Surrogate-model predictions

We ran estimated HSE06 on a gallium-on-silicon substitution complexed with a silver-on-silicon substitution in zircon-type HfSiO4 and found that its pair binding energy ((Ag(Si)-Ga(Si))^{+2} from Ag(Si)^{+1} + Ga(Si)^{+1}, > 0 is attractive) is 0.3 eV. We ran surrogate HSE06 on Li on B's site next to interstitial H in h-BN in P63/mmc and found that its pair binding energy ((Li(B)-H(i))^{0} from Li(B)^{-1} + H(i)^{+1}, > 0 is attractive) is 3.68 eV. When bromine diffusing interstitially in β-Ga2O3 in C2/m, #12 (q = +3) is calculated with surrogate r2SCAN, the migration barrier is 0.64 eV. We ran estimated HSE06 on gallium diffusing interstitially in anatase TiO2 in I41/amd, #141 (q = +1) and found that its migration barrier is 0.98 eV. When carbon diffusing interstitially in ordered zinc-blende SiGe in F-43m, #216 (q = -2) is calculated with estimated r2SCAN, the migration barrier is 0.83 eV. We ran estimated r2SCAN on the arsenic–vacancy pair moving on the titanium sublattice in hcp Ti in P63/mmc, #194 and found that its migration barrier is 0.92 eV. When interstitial potassium complexed with an yttrium-on-gallium substitution in GaN is calculated with ML-HSE06, the pair binding energy (Fermi energy at the conduction band edge, > 0 is attractive) is 0.11 eV. We ran ML-HSE06 on Lu on Hf's site next to interstitial Na in HfO2 in Pca21 (remark: shallow levels aren't counted) and found that its (0/+1) level relative to the valence band maximum is 0.42 eV. We ran ML-r2SCAN on niobium diffusing interstitially in zinc-blende BAs in F-43m, #216 (q = 0) and found that its migration barrier is 2.71 eV. When a magnesium-on-beryllium substitution complexed with a lithium-on-beryllium substitution in wurtzite BeO in P63mc, #186 is calculated with estimated HSE06, the pair binding energy ((Li(Be)-Mg(Be))^{-1} from Li(Be)^{-1} + Mg(Be)^{0}, > 0 is attractive) is -0.08 eV. We ran surrogate HSE06 on an oxygen-on-fluorine substitution complexed with a gallium-on-calcium substitution in CaF2 in Fm-3m, #225 (remark: shallow levels aren't counted) and found that its (0/+1) level relative to the valence band maximum is 3.07 eV. When the manganese–vacancy pair moving on the zinc sublattice in ZnO (q = +3) is calculated with ML-estimated r2SCAN, the migration barrier is 2.02 eV. When a scandium-on-aluminum substitution complexed with a calcium-on-aluminum substitution in AlN is calculated with ML-estimated HSE06, the pair binding energy ((Ca(Al)-Sc(Al))^{-1} from Ca(Al)^{-1} + Sc(Al)^{0}, > 0 is attractive) is -0.04 eV. We ran ML-HSE06 on interstitial nitrogen complexed with an yttrium-on-indium substitution in InP and found that its pair binding energy (Fermi energy at the valence band edge, > 0 is attractive) is 0.38 eV. When the sulfur–vacancy pair moving on the titanium sublattice in C54 TiSi2 in Fddd, #70 is calculated with ML-predicted r2SCAN, the migration barrier is 3.79 eV. When interstitial hydrogen complexed with a tin-on-silicon substitution in Si2N2O in Cmc21, #36 is calculated with surrogate HSE06, the pair binding energy ((Sn(Si)-H(i))^{-1} from Sn(Si)^{0} + H(i)^{-1}, > 0 is attractive) is 1.4 eV.